Learned estimates of DFT results for possibly hypothetical materials (not first-principles results).

Cd₀.₈₇₅Mg₀.₁₂₅S₀.₈₁₂₅Se₀.₁₈₇₅/GaAs₀.₁₈₇₅Sb₀.₈₁₂₅ heterojunction, coherently strained to (001)-oriented ZnTe by ML-HSE06 + SOC (remark: this method failed a lab check) -> electron barrier from the first layer into the second 0.31 eV
In₀.₃₁₂₅Al₀.₅Ga₀.₁₈₇₅As/In₀.₁₂₅Ga₀.₈₇₅As₀.₆₂₅Sb₀.₃₇₅ heterojunction, coherently strained to (001)-oriented InP by ML-HSE06 + SOC (remark: this method failed a lab check) -> electron barrier from the first layer into the second -0.22 eV
Cd₀.₄₃₇₅Mg₀.₅₆₂₅S₀.₈₁₂₅Te₀.₁₈₇₅/Zn₀.₈₁₂₅Cd₀.₁₈₇₅S₀.₂₅Se₀.₇₅ heterojunction, coherently strained to (001)-oriented MgS₀.₄₃₇₅Se₀.₅₆₂₅ by ML-HSE06 + SOC (remark: this method failed a lab check) -> electron barrier from the first layer into the second -0.07 eV
Si₀.₈₇₅Ge₀.₁₂₅/Si₀.₉₀₆₂₅Ge₀.₀₉₃₇₅ heterojunction, coherently strained to (110)-oriented Ge by ML-HSE06 + SOC (remark: this method failed a lab check) -> electron barrier from the first layer into the second -0.01 eV
In₀.₃₁₂₅Ga₀.₆₈₇₅As/In₀.₂₅Al₀.₇₅As₀.₈₇₅Sb₀.₁₂₅ heterojunction, coherently strained to (001)-oriented In₀.₂₅Ga₀.₇₅As by ML-HSE06 + SOC (remark: this method failed a lab check) -> electron barrier from the first layer into the second 0.71 eV
InAs₀.₇₅P₀.₂₅/Zn₀.₇₅Cd₀.₂₅S₀.₄₃₇₅Te₀.₅₆₂₅ heterojunction, coherently strained to (110)-oriented GaAs₀.₂₅Sb₀.₇₅ by ML-HSE06 + SOC (remark: this method failed a lab check) -> electron barrier from the first layer into the second 0.68 eV
ZnSe/In0.0625Al0.6875Ga0.25P on GaAs(001) by ML-HSE06 + SOC (remark: this method failed a lab check) -> electron barrier from the first layer into the second -0.15 eV
In0.5Ga0.5As/Si0.71875Ge0.28125 on InP(001) by ML-HSE06 + SOC (remark: this method failed a lab check) -> electron barrier from the first layer into the second -0.06 eV
GaP/AlAs0.6875P0.3125 on AlAs(001) by ML-HSE06 + SOC (remark: this method failed a lab check) -> electron barrier from the first layer into the second -0.05 eV
Si₀.₂₈₁₂₅Ge₀.₇₁₈₇₅/Si₀.₄₆₈₇₅Ge₀.₅₃₁₂₅ heterojunction, coherently strained to (001)-oriented Si₀.₉₃₇₅Sn₀.₀₆₂₅ by ML-HSE06 + SOC (remark: this method failed a lab check) -> electron barrier from the first layer into the second -0.08 eV
Si₀.₈₇₅Ge₀.₀₃₁₂₅Sn₀.₀₉₃₇₅/Si₀.₈₇₅Ge₀.₁₂₅ heterojunction, coherently strained to (001)-oriented Si₀.₅₆₂₅Ge₀.₄₃₇₅ by ML-HSE06 + SOC (remark: this method failed a lab check) -> electron barrier from the first layer into the second -0.13 eV
GaP/In₀.₅Ga₀.₅As₀.₈₇₅Sb₀.₁₂₅ heterojunction, coherently strained to (001)-oriented In₀.₆₂₅Ga₀.₃₇₅P by ML-HSE06 + SOC (remark: this method failed a lab check) -> electron barrier from the first layer into the second -0.37 eV
Si0.25Ge0.75/Si0.25Ge0.6875Sn0.0625 on Si0.5Ge0.5(110) by ML-HSE06 + SOC (remark: this method failed a lab check) -> electron barrier from the first layer into the second -0.11 eV
Al₀.₇₅Ga₀.₂₅N/In₀.₁₈₇₅Al₀.₄₃₇₅Ga₀.₃₇₅N heterojunction, coherently strained to (0001)-oriented GaN by ML-HSE06 + SOC (remark: this method failed a lab check) -> electron barrier from the first layer into the second -0.98 eV
In₀.₃₇₅Al₀.₁₈₇₅Ga₀.₄₃₇₅As/In₀.₈₁₂₅Al₀.₁₈₇₅As₀.₆₈₇₅P₀.₃₁₂₅ heterojunction, coherently strained to (110)-oriented In₀.₇₅Ga₀.₂₅As by ML-HSE06 + SOC (remark: this method failed a lab check) -> electron barrier from the first layer into the second 0.15 eV
Si₀.₅₆₂₅Ge₀.₄₃₇₅/Si₀.₄₆₈₇₅Ge₀.₅₃₁₂₅ heterojunction, coherently strained to (001)-oriented Ge by ML-HSE06 + SOC (remark: this method failed a lab check) -> electron barrier from the first layer into the second 0.09 eV
Ge/In₀.₈₇₅Ga₀.₁₂₅As₀.₁₂₅P₀.₈₇₅ heterojunction, coherently strained to (110)-oriented Ge by ML-HSE06 + SOC (remark: this method failed a lab check) -> electron barrier from the first layer into the second -0.06 eV
InAs₀.₁₈₇₅P₀.₈₁₂₅/In₀.₂₅Al₀.₇₅As heterojunction, coherently strained to (001)-oriented InP by ML-HSE06 + SOC (remark: this method failed a lab check) -> electron barrier from the first layer into the second 0.61 eV
InAs/In₀.₅Ga₀.₅As₀.₈₁₂₅P₀.₁₈₇₅ heterojunction, coherently strained to (001)-oriented InP by ML-HSE06 + SOC (remark: this method failed a lab check) -> electron barrier from the first layer into the second 0.28 eV
CdSe₀.₃₁₂₅Te₀.₆₈₇₅/GaAs₀.₁₈₇₅Sb₀.₈₁₂₅ heterojunction, coherently strained to (001)-oriented InP by ML-HSE06 + SOC (remark: this method failed a lab check) -> electron barrier from the first layer into the second 0.29 eV
Al₀.₄₃₇₅Ga₀.₅₆₂₅Sb/MgSe heterojunction, coherently strained to (001)-oriented GaSb by ML-HSE06 + SOC (remark: this method failed a lab check) -> electron barrier from the first layer into the second -0.11 eV
In0.1875Al0.8125Sb/In0.0625Al0.4375Ga0.5Sb on GaSb(001) by ML-HSE06 + SOC (remark: this method failed a lab check) -> electron barrier from the first layer into the second -0.06 eV
Zn₀.₆₈₇₅Mg₀.₃₁₂₅S₀.₆₂₅Te₀.₃₇₅/Ge₀.₉₃₇₅Sn₀.₀₆₂₅ heterojunction, coherently strained to (001)-oriented GaAs by ML-HSE06 + SOC (remark: this method failed a lab check) -> electron barrier from the first layer into the second -0.34 eV
GaAs/In₀.₂₅Ga₀.₇₅P heterojunction, coherently strained to (110)-oriented GaAs₀.₈₁₂₅Sb₀.₁₈₇₅ by ML-HSE06 + SOC (remark: this method failed a lab check) -> electron barrier from the first layer into the second 0.24 eV
In₀.₅Ga₀.₅P/In₀.₇₅Ga₀.₂₅As₀.₃₁₂₅P₀.₆₈₇₅ heterojunction, coherently strained to (001)-oriented InP by ML-HSE06 + SOC (remark: this method failed a lab check) -> electron barrier from the first layer into the second -0.29 eV
Al₀.₅Ga₀.₅Sb/Al₀.₁₂₅Ga₀.₈₇₅Sb heterojunction, coherently strained to (110)-oriented InP by ML-HSE06 + SOC (remark: this method failed a lab check) -> electron barrier from the first layer into the second 0.00 eV
In₀.₈₇₅Al₀.₁₂₅As/Al₀.₃₇₅Ga₀.₆₂₅As heterojunction, coherently strained to (001)-oriented Al₀.₉₃₇₅Ga₀.₀₆₂₅P by ML-HSE06 + SOC (remark: this method failed a lab check) -> electron barrier from the first layer into the second 0.73 eV
In₀.₀₆₂₅Al₀.₈₁₂₅Ga₀.₁₂₅As/Si₀.₆₈₇₅Ge₀.₃₁₂₅ heterojunction, coherently strained to (001)-oriented GaAs₀.₈₇₅P₀.₁₂₅ by ML-HSE06 + SOC (remark: this method failed a lab check) -> electron barrier from the first layer into the second -0.43 eV
In₀.₃₇₅Al₀.₁₈₇₅Ga₀.₄₃₇₅As/GaAs₀.₃₁₂₅Sb₀.₆₈₇₅ heterojunction, coherently strained to (001)-oriented InAs₀.₆₂₅Sb₀.₃₇₅ by ML-HSE06 + SOC (remark: this method failed a lab check) -> electron barrier from the first layer into the second 0.25 eV
In₀.₆₂₅Al₀.₀₆₂₅Ga₀.₃₁₂₅As/In₀.₂₅Al₀.₇₅As heterojunction, coherently strained to (001)-oriented InP₀.₆₂₅Sb₀.₃₇₅ by ML-HSE06 + SOC (remark: this method failed a lab check) -> electron barrier from the first layer into the second 0.82 eV
In₀.₈₁₂₅Al₀.₁₈₇₅As/In₀.₃₁₂₅Ga₀.₆₈₇₅Sb heterojunction, coherently strained to (001)-oriented InP by ML-HSE06 + SOC (remark: this method failed a lab check) -> electron barrier from the first layer into the second 0.59 eV
In₀.₅₆₂₅Ga₀.₄₃₇₅As₀.₂₅P₀.₇₅/In₀.₈₁₂₅Al₀.₁₈₇₅As₀.₁₂₅P₀.₅₆₂₅Sb₀.₃₁₂₅ heterojunction, coherently strained to (110)-oriented InP by ML-HSE06 + SOC (remark: this method failed a lab check) -> electron barrier from the first layer into the second 0.29 eV